Sm2Y6Ni3B8Au (P4/mmm) by ML-DFT (r2SCAN) -> bulk resistivity at room temperature 84 μΩ-cm
Pd3Se (palladium selenide) (#63) by ML-DFT (r2SCAN) -> bulk resistivity at room temperature 32.9 μΩ-cm